Machine-learning estimates for possibly hypothetical materials:

Ti4FeCo4Ge2C (space group I41/amd) by ML-DFT (r2SCAN) -> plasma energy ħω_p 1.72 eV
LaMgGaGe (space group P1) by ML-DFT (r2SCAN) -> plasma energy ħω_p 2.42 eV
Ge4ZrAg (space group P21212) by ML-DFT (r2SCAN) -> plasma energy ħω_p 3.81 eV
NaIrGe2As (space group I4mm) by ML-DFT (r2SCAN) -> plasma energy ħω_p 4.01 eV
V4RuPd (space group F-43m) by ML-DFT (r2SCAN) -> plasma energy ħω_p 3.15 eV
Ga6Fe7 (space group R-3m) by ML-DFT (r2SCAN) -> plasma energy ħω_p 3.36 eV
Tb2MgCu6Al9 (space group P6/mmm) by ML-DFT (r2SCAN) -> plasma energy ħω_p 4.07 eV
Sr3Pt5Zn6 (space group Immm) by ML-DFT (r2SCAN) -> plasma energy ħω_p 3.90 eV
Zn7Ni8Rh6 (space group Immm) by ML-DFT (r2SCAN) -> plasma energy ħω_p 3.82 eV
Pt3CuSn (space group C2/c) by ML-DFT (r2SCAN) -> plasma energy ħω_p 5.45 eV
Ba2Mg2In4GaSi3Sn8 (space group P3m1) by ML-DFT (r2SCAN) -> plasma energy ħω_p 3.04 eV
DyCu4Au (space group F-43m) by ML-DFT (r2SCAN) -> plasma energy ħω_p 3.61 eV
La2Au2Ge (space group C2/c) by ML-DFT (r2SCAN) -> plasma energy ħω_p 2.22 eV
Nb2TeSe2 (space group P21/m) by ML-DFT (r2SCAN) -> plasma energy ħω_p 1.67 eV
Y8Sc6Pd21Rh15 (space group R32) by ML-DFT (r2SCAN) -> plasma energy ħω_p 2.75 eV
Ca4F3 (space group P4/mmm) by ML-DFT (r2SCAN) -> plasma energy ħω_p 3.19 eV
V7Ge (space group I4/mmm) by ML-DFT (r2SCAN) -> plasma energy ħω_p 3.18 eV
Ta4VZn2Mo (space group P4/mbm) by ML-DFT (r2SCAN) -> plasma energy ħω_p 2.78 eV
NiTe3Au (space group P63mc) by ML-r2SCAN+rVV10, from the Fermi surface -> ⟨ħω_p⟩ 3.62 eV
ErCu4Be (space group R3m) by ML-DFT (r2SCAN) -> plasma energy ħω_p 4.77 eV
Ba4Sr6Ir5C5 (space group I-42d) by ML-r2SCAN+rVV10 -> plasma energy ħω_p 1.94 eV
Pd5C3Bi (space group C2/c) by ML-DFT (r2SCAN) -> plasma energy ħω_p 3.40 eV
Ni2C (space group P-31m) by ML-r2SCAN, from the Fermi surface -> ⟨ħω_p⟩ 4.06 eV
CaAu2GaAl (space group P4/nmm) by ML-DFT (r2SCAN) -> plasma energy ħω_p 5.53 eV
SrIrOs2 (space group R3m) by ML-DFT (r2SCAN) -> plasma energy ħω_p 4.50 eV
GaNiMg2 (space group Fm-3m) by ML-r2SCAN, from the Fermi surface -> ⟨ħω_p⟩ 7.12 eV
Pd2PtAl3 (space group P4/mmm) by ML-DFT (r2SCAN) -> plasma energy ħω_p 7.41 eV
Co3Ni7Ge8PAu2 (space group C2/m) by ML-DFT (r2SCAN) -> plasma energy ħω_p 3.41 eV
Ta3Ni2 (space group I4/mmm) by ML-DFT (r2SCAN) -> plasma energy ħω_p 4.72 eV
LaYPt2Ga2 (space group P3) by ML-DFT (r2SCAN) -> plasma energy ħω_p 3.26 eV
Ni2HfMg (space group P63/mmc) by ML-DFT (r2SCAN) -> plasma energy ħω_p 4.29 eV
Ir2ScIn4 (space group R-3m) by ML-DFT (r2SCAN) -> plasma energy ħω_p 4.56 eV